Estimated by a model fitted to DFT

Compound & Method & Remark & Result \\
\hline
WC(101̄0)/PdSe₂(001) & ML-r2SCAN+rVV10 & this method failed a lab check: work of separation & interface separation energy 1.02 J/m² \\
Fe(100)/ZrTe₃(001) & ML-r2SCAN+rVV10 & - & interface separation energy 1.9 J/m² \\
CdSnAs₂(100)/InAs(100) & ML-r2SCAN+rVV10 & - & interface separation energy 1.4 J/m² \\
ZrRu(100)/ScGe₂(021) & ML-r2SCAN+rVV10 & - & interface separation energy 4.03 J/m² \\
Nb₄O₅(201)/Pd₃P₂S₈(0001) & ML-r2SCAN+rVV10 & this method failed a lab check: work of separation & interface separation energy 1.58 J/m² \\
ZrSi(010)/Nb₃Te₄(101̄0) & ML-r2SCAN+rVV10 & - & interface separation energy 1.5 J/m² \\
Cr₃C(010)/Ge(111) & ML-r2SCAN+rVV10 & this method failed a lab check: work of separation & interface separation energy 3.87 J/m² \\
Mg(0001) on a CaTiO₃(100) (orthorhombic perovskite type) substrate & ML-r2SCAN+rVV10 & this method failed a lab check: a work of adhesion's change between two substrates & work of interfacial separation per unit area 0.92 J/m² \\
In(110)/BAs(100) & ML-r2SCAN+rVV10 & this method failed a lab check: work of separation & interface separation energy 1.86 J/m² \\
NbP(001)/Mo₃Ge(100) & ML-r2SCAN+rVV10 & - & interface separation energy 4.87 J/m² \\
Nb₂B₃(111)/Ca(111) & ML-r2SCAN+rVV10 & - & interface separation energy 2.28 J/m² \\
TiN(001) on a N-terminated Ti₃AlN(001) (antiperovskite type) substrate & ML-r2SCAN+rVV10 & this method has passed no lab check, and failed one on pairs that react & work of interfacial separation per unit area 2.65 J/m² \\
AgMg(110) on a ThO₂(110) (fluorite type) substrate & ML-r2SCAN+rVV10 & this method failed a lab check: a work of adhesion's change between two substrates & work of interfacial separation per unit area 0.97 J/m² \\
Rh(111) on a SrF₂(110) (fluorite type) substrate & ML-r2SCAN+rVV10 & this method failed a lab check: a work of adhesion's change between two substrates & work of interfacial separation per unit area 0.56 J/m² \\
hexagonal NbN(101̄1)/BaPdS₂(110) & ML-r2SCAN+rVV10 & this method failed a lab check: work of separation & interface separation energy 2.35 J/m² \\
TmAu(110)/CaMoO₄(001) & ML-r2SCAN+rVV10 & this method failed a lab check: work of separation & interface separation energy 1.58 J/m² \\
P63/mmc Co(0001) on Cmcm Ca3VN3(010) & ML-r2SCAN+rVV10 & this method failed a lab check: work of separation & interface separation energy 1.31 J/m² \\
monoclinic HfZrO₄(001) [ferroelectric hafnia (100)]/Ca₂Si(001) & ML-r2SCAN+rVV10 & - & interface separation energy 1.31 J/m² \\
CdCN₂(011̄2)/NaHoS₂(101̄4) & ML-r2SCAN+rVV10 & - & interface separation energy 0.52 J/m² \\
TiAl(101) on a VN(110) (rock salt type) substrate & ML-r2SCAN+rVV10 & this method has passed no lab check, and failed one on pairs that react & work of interfacial separation per unit area 3.76 J/m² \\
TiAl(001)/ZnSnF₆(011̄2) & ML-r2SCAN+rVV10 & this method failed a lab check: work of separation & interface separation energy 3.46 J/m² \\
NbAu₂(112̄0)/RbCaF₃(100) & ML-r2SCAN+rVV10 & this method failed a lab check: work of separation & interface separation energy 1.01 J/m² \\
Sb(0001)/LaN(100) & ML-r2SCAN+rVV10 & this method failed a lab check: work of separation & interface separation energy 0.65 J/m² \\
LaOF(001)/Ge(100) & ML-r2SCAN+rVV10 & - & interface separation energy 0.89 J/m² \\
PdAs₂(110)/TbAs(100) & ML-r2SCAN+rVV10 & - & interface separation energy 1.07 J/m² \\
CuPd(110) on a WSi₂(001) (molybdenum disilicide type) substrate & ML-r2SCAN+rVV10 & this method has passed no lab check, and failed one on pairs that react & work of interfacial separation per unit area 4.02 J/m² \\
TbMg(100)/PdHg(111) & ML-r2SCAN+rVV10 & - & interface separation energy 3.24 J/m² \\
I4/mmm TaNi2(001) on P-62m SrP(10-10) & ML-r2SCAN+rVV10 & this method failed a lab check: work of separation & interface separation energy 2.4 J/m² \\
P-3m1 MgI2(0001) on Fm-3m AgBr(111) & ML-r2SCAN+rVV10 & - & interface separation energy 0.26 J/m² \\
C2/c SrAl4O7(001) on Pm-3m KHgF3(110) & ML-r2SCAN+rVV10 & - & interface separation energy 2.18 J/m² \\
NaRhO₂(0001)/SrCaSn(100) & ML-r2SCAN+rVV10 & - & interface separation energy 1.64 J/m² \\
Fm-3m Co2FeAl(111) on P63/mmc ZrNi3(10-10) & ML-r2SCAN+rVV10 & - & interface separation energy 4.2 J/m² \\